Machine-learning estimates for known or invented materials (not simulated directly):

SrSnO3/SrHfO3 heterojunction on a (001) Ba0.5Pb0.5ZrO3 substrate / an ML model of a dielectric-dependent hybrid + spin-orbit coupling (remark: this method failed a lab check) / valence band step from SrHfO3 to SrSnO3: -0.05 eV
La0.5Y0.5AlO3/LaAl0.5Sc0.5O3 heterojunction on a (001) NdScO3 substrate / an ML model of a dielectric-dependent hybrid + spin-orbit coupling (remark: this method failed a lab check) / valence band step from LaAl0.5Sc0.5O3 to La0.5Y0.5AlO3: -0.09 eV
Ca0.5Pb0.5HfO3/Sr0.5Pb0.5ZrO3 heterojunction on a (001) LaScO3 substrate / an ML model of a dielectric-dependent hybrid + spin-orbit coupling (remark: this method failed a lab check) / valence band step from Sr0.5Pb0.5ZrO3 to Ca0.5Pb0.5HfO3: 0.10 eV
Sr0.5Pb0.5SnO3/BaSn0.25Ti0.75O3 heterojunction on a (001) Ba0.5Sr0.5ZrO3 substrate / an ML model of a dielectric-dependent hybrid + spin-orbit coupling (remark: this method failed a lab check) / valence band step from BaSn0.25Ti0.75O3 to Sr0.5Pb0.5SnO3: 0.24 eV
β-AlGaO3/β-Al0.75In0.25GaO3 heterojunction on a (001) β-Al2O3 substrate / an ML model of a dielectric-dependent hybrid + spin-orbit coupling (remark: this method failed a lab check) / valence band step from β-Al0.75In0.25GaO3 to β-AlGaO3: -0.16 eV
β-Al0.75In0.5Ga0.75O3/β-Al0.25Ga1.75O3 heterojunction on a (001) β-Al0.75Ga1.25O3 substrate / an ML model of a dielectric-dependent hybrid + spin-orbit coupling (remark: this method failed a lab check) / valence band step from β-Al0.25Ga1.75O3 to β-Al0.75In0.5Ga0.75O3: 0.20 eV
PbSn0.5Ti0.5O3/LaAl0.5Sc0.5O3 heterojunction on a (001) BiInO3 substrate / an ML model of a dielectric-dependent hybrid + spin-orbit coupling (remark: this method failed a lab check) / valence band step from LaAl0.5Sc0.5O3 to PbSn0.5Ti0.5O3: 0.75 eV
PbHfO3/KTa0.25Sb0.75O3 on GdScO3(001) / an ML model of a dielectric-dependent hybrid + spin-orbit coupling (remark: this method failed a lab check) / valence band step from KTa0.25Sb0.75O3 to PbHfO3: 1.39 eV
β-In0.25Ga1.75O3/β-Al1.25In0.5Ga0.25O3 heterojunction on a (001) β-Al0.25Ga1.75O3 substrate / an ML model of a dielectric-dependent hybrid + spin-orbit coupling (remark: this method failed a lab check) / valence band step from β-Al1.25In0.5Ga0.25O3 to β-In0.25Ga1.75O3: 0.11 eV
β-Al1.25Ga0.75O3/β-Al0.25In0.5Ga1.25O3 on β-Al0.75Ga1.25O3(010) / an ML model of a dielectric-dependent hybrid + spin-orbit coupling (remark: this method failed a lab check) / valence band step from β-Al0.25In0.5Ga1.25O3 to β-Al1.25Ga0.75O3: -0.27 eV
Sr0.5Pb0.5TiO3/NaSbO3 heterojunction on a (001) Sr0.5Ca0.5HfO3 substrate / an ML model of a dielectric-dependent hybrid + spin-orbit coupling (remark: this method failed a lab check) / valence band step from NaSbO3 to Sr0.5Pb0.5TiO3: 1.52 eV
β-Al0.75Ga1.25O3/β-Al0.5In0.5GaO3 heterojunction on a (010) β-Al1.5In0.25Ga0.25O3 substrate / an ML model of a dielectric-dependent hybrid + spin-orbit coupling (remark: this method failed a lab check) / valence band step from β-Al0.5In0.5GaO3 to β-Al0.75Ga1.25O3: -0.25 eV
β-Al0.75In0.25GaO3/β-Al1.5Lu0.5O3 heterojunction on a (001) β-AlIn0.25Ga0.75O3 substrate / an ML model of a dielectric-dependent hybrid + spin-orbit coupling (remark: this method failed a lab check) / valence band step from β-Al1.5Lu0.5O3 to β-Al0.75In0.25GaO3: 0.09 eV
PbSn0.75Ti0.25O3/SrZr0.75Ti0.25O3 on BaSn0.5Ge0.5O3(001) / an ML model of a dielectric-dependent hybrid + spin-orbit coupling (remark: this method failed a lab check) / valence band step from SrZr0.75Ti0.25O3 to PbSn0.75Ti0.25O3: 0.96 eV
NaNb0.75Sb0.25O3/NaSbO3 heterojunction on a (001) NdGaO3 substrate / an ML model of a dielectric-dependent hybrid + spin-orbit coupling (remark: this method failed a lab check) / valence band step from NaSbO3 to NaNb0.75Sb0.25O3: 0.51 eV
SrTiO3/Y0.5Bi0.5GaO3 heterojunction on a (001) BaTiO3 substrate / an ML model of a dielectric-dependent hybrid + spin-orbit coupling (remark: this method failed a lab check) / valence band step from Y0.5Bi0.5GaO3 to SrTiO3: -0.57 eV
BaSn0.25Ti0.75O3/NaNbO3 on NaSbO3(001) / an ML model of a dielectric-dependent hybrid + spin-orbit coupling (remark: this method failed a lab check) / valence band step from NaNbO3 to BaSn0.25Ti0.75O3: 0.27 eV
SrSn0.5Ti0.5O3/KTa0.75Nb0.25O3 heterojunction on a (001) YAl0.25Lu0.75O3 substrate / an ML model of a dielectric-dependent hybrid + spin-orbit coupling (remark: this method failed a lab check) / valence band step from KTa0.75Nb0.25O3 to SrSn0.5Ti0.5O3: -0.23 eV
CaSnO3/LaGaO3 heterojunction on a (001) SrGeO3 substrate / an ML model of a dielectric-dependent hybrid + spin-orbit coupling (remark: this method failed a lab check) / valence band step from LaGaO3 to CaSnO3: -0.64 eV
β-AlGaO3/β-Al0.5In0.25Ga1.25O3 heterojunction on a (−201) β-Al1.5Ga0.5O3 substrate / an ML model of a dielectric-dependent hybrid + spin-orbit coupling (remark: this method failed a lab check) / valence band step from β-Al0.5In0.25Ga1.25O3 to β-AlGaO3: -0.43 eV
β-AlIn0.25Ga0.75O3/β-AlIn0.5Ga0.5O3 on β-Al1.25Ga0.75O3(010) / an ML model of a dielectric-dependent hybrid + spin-orbit coupling (remark: this method failed a lab check) / valence band step from β-AlIn0.5Ga0.5O3 to β-AlIn0.25Ga0.75O3: -0.08 eV
SrMoO3/Ba0.5Ca0.5Hf0.5Ti0.5O3 heterojunction on a (001) PbSnO3 substrate / an ML model of a dielectric-dependent hybrid + spin-orbit coupling (remark: this method failed a lab check) / valence band step from Ba0.5Ca0.5Hf0.5Ti0.5O3 to SrMoO3: 0.07 eV
Ba0.5Sr0.5TiO3/CaHfO3 on AgNbO3(001) / an ML model of a dielectric-dependent hybrid + spin-orbit coupling (remark: this method failed a lab check) / valence band step from CaHfO3 to Ba0.5Sr0.5TiO3: 0.71 eV
Ca0.5Pb0.5HfO3/Sr0.5Ca0.5Hf0.25Sn0.75O3 heterojunction on a (001) KNb0.5Sb0.5O3 substrate / an ML model of a dielectric-dependent hybrid + spin-orbit coupling (remark: this method failed a lab check) / valence band step from Sr0.5Ca0.5Hf0.25Sn0.75O3 to Ca0.5Pb0.5HfO3: 1.77 eV